Rough figures, taken from calculations and perturbed at random

At the approximate HSE level, diffusion of Ga-site Ti via Ga vacancies in zincblende GaSb (q=-2) shows a migration barrier for 3D percolation of 1.53 eV.
At the approximate r²SCAN level, interstitial vanadium diffusion in α-quartz GeO2 (q=+2, unpaired electrons: 3) shows a migration energy along [0 0 1] of 0.44 eV.
According to approximate r²SCAN, Sn_i diffusion in hexagonal La2O3 (q=+4) has a migration energy in the (0 0 1) plane of 1.22 eV.
According to approximate r²SCAN, Ar_i diffusion in corundum Al2O3 (q=0) (remark: The lowest form's or the saddle's largest moves, in the smaller cell and then in HSE06, add up to over 0.8 Å, so HSE06's value is less sure) has a migration energy in the (0 0 1) plane of 1.29 eV.
At the approximate r²SCAN level, Si_i diffusion in zincblende BN (q=+2) shows a migration barrier for 3D percolation of 4.42 eV.
At the approximate r²SCAN level, diffusion of Si-site Bi via Si vacancies in diamond-cubic Si (q=+1) (remark: r2SCAN's barrier changed by -0.30 eV from the smaller supercell to the larger, so it may not be converged in the cell's size; In r2SCAN, at the lowest form, the triplet lies only +0.11 eV from the closed shell before it relaxes, and it has a path only in the smaller cell) shows a migration barrier for 3D percolation of 1.63 eV.
At the approximate r²SCAN level, Zn migration by the interstitial mechanism in ZrO2 (P21/c) (monoclinic, charge 0) shows a migration energy barrier E_mig (for transport at least along [0 1 0]) of 2.7 eV.
According to approximate HSE, Cu_i diffusion in rutile SnO2 (q=+1) has a migration energy along [0 0 1] of 0.03 eV.
According to approximate r²SCAN, In migration by the interstitial mechanism in BAs (F-43m) (zinc-blende, charge +1) (remark: In r2SCAN another form that isn't compact lies up to 0.4 eV below the one that the barrier counts from) has a migration energy barrier E_mig (for transport at least along [1 0 0]) of 2.06 eV.
According to approximate r²SCAN, diffusion of Si-site Sb via Si vacancies in 4H-SiC (q=-2, unpaired electrons: 1) has a migration energy barrier E_mig (for transport at least along [1 2 0]) of 2.74 eV.
According to approximate HSE, Ar_i diffusion in zircon-type HfSiO4 (q=0) has a migration energy along [0 0 1] of 0.26 eV.
According to approximate r²SCAN, Zr_i diffusion in rocksalt MgO (q=+4) (remark: 1 of the search's elastic bands or relaxations gave no result, which could hide a lower path; r2SCAN's barrier changed by -0.43 eV from the smaller supercell to the larger, so it may not be converged in the cell's size) has a migration barrier for 3D percolation of 4.23 eV.
At the approximate r²SCAN level, S_i diffusion in wurtzite ZnO (q=0) shows a migration barrier for 3D percolation of 1.21 eV.
At the approximate HSE level, Br_i diffusion in ordered crystalline InGaZnO4 (q=+1) shows a migration energy along [0 1 0] of 0.81 eV.